Estimated by a model fitted to DFT

| Crystal | Theory | Remark | Work of separation W_sep [J/m²] |
|---|---|---|---|
| fcc Pt (111)/α-GaGeTe (0001) stack | ML-r²SCAN+rVV10 | this method failed a lab check: work of separation | 1.06 |
| tetragonal CuGaS₂ (110)/marcasite-type OsSb₂ (110) stack | ML-r²SCAN+rVV10 | - | 0.68 |
| cubic MgAg (100)/TiO₂ (101) [P4₂/mnm] stack | ML-r²SCAN+rVV10 | this method failed a lab check: work of separation | 1.82 |
| orthorhombic HfSi (001)/tetragonal Ca₄Sb₂O (001) stack | ML-r²SCAN+rVV10 | this method failed a lab check: work of separation | 0.99 |
| cubic LuMg (100)/cubic Ti₂C (100) stack | ML-r²SCAN+rVV10 | - | 2.34 |
| fcc Pd (110)/hexagonal CdS (101̄0) stack | ML-r²SCAN+rVV10 | this method failed a lab check: work of separation | 1.84 |
| P-3m1 SrZn2P2(0001) on F-43m CdS(111)B | ML-r²SCAN+rVV10 | - | 1 |
| cubic NiMnSb (111)/cubic GaAs (111)B stack | ML-r²SCAN+rVV10 | this method failed a lab check: work of separation | 2.42 |
| Pt-terminated PtCoO₂ (0001)/Nb (110) interface | ML-r²SCAN+rVV10 | this method has passed no lab check, and failed one on pairs that react | 6.67 |
| cubic ScPdSb (110)/orthorhombic Zn₂SnO₄ (100) [spinel (110)] stack | ML-r²SCAN+rVV10 | - | 2 |
| fcc Co (111)/rhombohedral CaCN₂ (011̄2) stack | ML-r²SCAN+rVV10 | this method failed a lab check: work of separation | 0.76 |
| rock-salt GdSb (100)/tetragonal NbAs (001) stack | ML-r²SCAN+rVV10 | - | 2.64 |
| monoclinic Pt₃Si (110)/cubic CoSi₂ (111) stack | ML-r²SCAN+rVV10 | - | 3.36 |
| tetragonal Sn (101)/tetragonal Ca₄Sb₂O (001) stack | ML-r²SCAN+rVV10 | this method failed a lab check: work of separation | 0.82 |
| tetragonal Cr₅B₃ (101)/cubic GaP (110) stack | ML-r²SCAN+rVV10 | this method failed a lab check: work of separation | 2.94 |
| P63/mmc Ti3Al(0001) on Im-3m Fe(110) | ML-r²SCAN+rVV10 | - | 4.92 |